hexagonal Ru(10-10) on rock-salt MgO(100), lattice match 2 by ML-r²SCAN+rVV10 with HSE06 band edges (remark: this method failed a lab check) → n-SBH 3.4 eV
cubic TaC(100) on tetragonal BaHI(001) by ML-r²SCAN+rVV10 with HSE06 band edges (remark: this method failed a lab check) → n-SBH 0.8 eV
trigonal Ag2F(01-11) on cubic PbSe(100) by ML-r²SCAN+rVV10 with HSE06 band edges (remark: this method failed a lab check) → n-SBH -0.1 eV
P63/mmc Be(10-10) on I4/mmm Na3PaF8(001) by ML-r²SCAN+rVV10 with HSE06 band edges (remark: this method failed a lab check) → n-SBH 1.3 eV
Fm-3m Au(100) on P4/nmm WO3(001) by ML-r²SCAN+rVV10 with HSE06 band edges (remark: this method failed a lab check) → n-SBH -0.4 eV
tetragonal CuAu(101) on tetragonal Cu2HgGeS4(110) by ML-r²SCAN+rVV10 with HSE06 band edges (remark: this method failed a lab check) → n-SBH 0.3 eV
bcc Cr(110) on pyrochlore Ca2Ta2O7(110) by ML-r²SCAN+rVV10 with HSE06 band edges (remark: this method failed a lab check) → n-SBH 1.2 eV
cubic ZrRh3(100) on monoclinic La2Si2O7(001) by ML-r²SCAN+rVV10 with HSE06 band edges (remark: this method failed a lab check) → n-SBH 2.9 eV
β′-NbRu(110) on trigonal Mg3Nb6O11(0001) by ML-r²SCAN+rVV10 with HSE06 band edges (remark: this method failed a lab check) → n-SBH 0.5 eV
orthorhombic PtSi(100) on trigonal SrMg2N2(10-11), lattice match 3 by ML-r²SCAN+rVV10 with HSE06 band edges (remark: this method failed a lab check) → n-SBH 1.3 eV
tetragonal Zr5Te4(110) on tetragonal BaWO4(001) by ML-r²SCAN+rVV10 with HSE06 band edges (remark: this method failed a lab check) → n-SBH 1.1 eV
C15 YRh2(110) on hexagonal LaSeF(0001) by ML-r²SCAN+rVV10 with HSE06 band edges (remark: this method failed a lab check) → n-SBH 0.0 eV
hexagonal NdGa2(0001) on monoclinic ZrSe3(001) by ML-r²SCAN+rVV10 with HSE06 band edges (remark: this method failed a lab check; 4f levels left out) → n-SBH -0.1 eV
hexagonal Ti(10-11) on rhombohedral BiFeO3(11-20) by ML-r²SCAN+rVV10 with HSE06 band edges (remark: this method failed a lab check) → n-SBH 0.9 eV
cubic ZrIr3(110) on monoclinic PbTi3O7(100), lattice match 2 by ML-r²SCAN+rVV10 with HSE06 band edges (remark: this method failed a lab check) → n-SBH 0.6 eV
cubic ScAl3(100) on hexagonal LaBr3(10-11) by ML-r²SCAN+rVV10 with HSE06 band edges (remark: this method failed a lab check) → n-SBH 1.0 eV
Cmcm CrB(111) on P-3m1 CaZn2As2(10-11) by ML-r²SCAN+rVV10 with HSE06 band edges (remark: this method failed a lab check) → n-SBH 0.8 eV
AlB2-type ThNi2(0001) on tetragonal Ba2SnO4(001) by ML-r²SCAN+rVV10 with HSE06 band edges (remark: this method failed a lab check) → n-SBH 1.2 eV
orthorhombic Nb5B6(010) on monoclinic ScNbO4(010) by ML-r²SCAN+rVV10 with HSE06 band edges (remark: this method failed a lab check) → n-SBH 0.9 eV
cubic Laves phase YNi2(111) on rhombohedral NiBr2(0001) by ML-r²SCAN+rVV10 with HSE06 band edges (remark: this method failed a lab check) → n-SBH 1.1 eV
hexagonal WC(10-10) on orthorhombic TaVO5(100) by ML-r²SCAN+rVV10 with HSE06 band edges (remark: this method failed a lab check) → n-SBH 0.2 eV
α-Ta(110) on rhombohedral BaTiO3(11-20), lattice match 2 by ML-r²SCAN+rVV10 with HSE06 band edges (remark: this method failed a lab check) → n-SBH 0.2 eV
cubic TiW(111) [bcc (111)] on tetragonal PdSe(100) by ML-r²SCAN+rVV10 with HSE06 band edges (remark: this method failed a lab check) → n-SBH 0.1 eV
hexagonal Ta2GaC(0001) on SiC(110) (F-43m) by ML-r²SCAN+rVV10 with HSE06 band edges (remark: this method failed a lab check) → n-SBH 0.4 eV
I4/mmm In(101) on P213 RuSi(100) by ML-r²SCAN+rVV10 with HSE06 band edges (remark: this method failed a lab check) → n-SBH 0.3 eV
Fd-3m Bi2Ir2O7(111) on R-3m Ba3Nb2O8(01-15), fit 2 by ML-r²SCAN+rVV10 with HSE06 band edges (remark: this method failed a lab check) → n-SBH 2.6 eV
R-3m PdCoO2(0001) on Fm-3m SrTe(100) by ML-r²SCAN+rVV10 with HSE06 band edges (remark: this method failed a lab check) → n-SBH 0.4 eV
tetragonal FePd(100) on tetragonal ZnSiAs2(101) by ML-r²SCAN+rVV10 with HSE06 band edges (remark: this method failed a lab check) → n-SBH 1.1 eV
cubic TiN(100) on tetragonal LaOF(001) by ML-r²SCAN+rVV10 with HSE06 band edges (remark: this method failed a lab check) → n-SBH 2.2 eV
ZrSi2-type HfGe2(021) on cubic AlSb(100) by ML-r²SCAN+rVV10 with HSE06 band edges (remark: this method failed a lab check) → n-SBH 1.1 eV
bcc K(110) on tetragonal AgInSe2(110) by ML-r²SCAN+rVV10 with HSE06 band edges (remark: this method failed a lab check) → n-SBH -0.4 eV
cubic Cu3Au(110) on tetragonal AlInAs2(001) [zincblende (100)] by ML-r²SCAN+rVV10 with HSE06 band edges (remark: this method failed a lab check) → n-SBH 0.7 eV